Machine-learning estimates for real and hypothetical materials (not calculations)

When Mg substituting for Sc (Mg(Sc)) in orthorhombic Sc2SrS4 (space group Pnma, orthorhombic) (at the allowed chemical potentials that minimize its formation energy) is calculated with ML-r²SCAN with HSE06 band edges (remark: further charges may be stable), the formation energy with Fermi level in mid gap is 0.15 eV.
We ran ML-r²SCAN with HSE06 band edges on Ti on Sn's site in Ge4Sn3TiO12 (space group P1) (in the growth that favours it most) (remark: further charges may be stable) and found that its formation energy with Fermi level in mid gap is 2.00 eV.
When Co substituting for Zn (Co(Zn)) in double perovskite PtZnLa2O6 (at the allowed chemical potentials that minimize its formation energy) is calculated with ML-r²SCAN with HSE06 band edges (remark: further charges may be stable), the formation energy with Fermi level in mid gap is 0.25 eV.
When the Tl self-interstitial (Tl(i)) in orthorhombic AuTlS (space group Cmce, orthorhombic) (at the allowed chemical potentials that minimize its formation energy) is calculated with ML-r²SCAN with HSE06 band edges (remark: further charges may be stable), the formation energy with Fermi level in mid gap is 1.24 eV.
When I substituting for Te (I(Te)) in cubic PrNaTe2 (space group Fd-3m, cubic) (at the allowed chemical potentials that minimize its formation energy) is calculated with ML-r²SCAN+rVV10 with HSE06 band edges (remark: further charges may be stable), the formation energy with Fermi level in mid gap is -0.35 eV.
We ran ML-r²SCAN with HSE06 band edges on Ge substituting for As (Ge(As)) in tetragonal MgAs4 (space group P41212, tetragonal) (at the allowed chemical potentials that minimize its formation energy) (remark: further charges may be stable) and found that its formation energy with Fermi level in mid gap is 0.45 eV.
When a vacancy on the O sublattice (V(O)) in monoclinic Hf2La2O7 (space group C2/m, monoclinic) (at the allowed chemical potentials that minimize its formation energy) is calculated with ML-r²SCAN with HSE06 band edges (remark: further charges may be stable), the formation energy with Fermi level in mid gap is -0.48 eV.
We ran an ML model of the study of a defect (r²SCAN+rVV10, against HSE06's band edges) on Al substituting for Mg (Al(Mg)) in tetragonal MgLiKTe2 (space group I-4m2, tetragonal) (remark: further charges may be stable) and found that its defect's formation energy in mid-gap, under the growth that favours it is 0.11 eV.